Machine-learning estimates, not calculations

- m-HfO2, complex of a Li atom occupying a Hf site and a H atom at an interstitial site: surrogate HSE06 binding energy of the pair in charge state -4 -0.28 eV